Surrogate-model predictions

## zinc-blende AlAs, Nb(i) with charge -1
estimated r2SCAN results
migration enthalpy: 1.8 eV

## 3C-SiC, vacancy-assisted Ba on Si sites (with V_Si), q = -4
ML-r2SCAN results
migration energy: 4.46 eV

## rutile TiO2, H on interstitial sites, q = -1
ML-r2SCAN results
migration enthalpy: 0.72 eV

## Si, Zr(Si) diffusing via V(Si) [-2], diamond-cubic
ML-predicted HSE06 results
migration barrier: 2.22 eV

## ZnSe, interstitial Ru carrying total charge 0, zinc-blende
ML-predicted r2SCAN results
migration enthalpy: 0.89 eV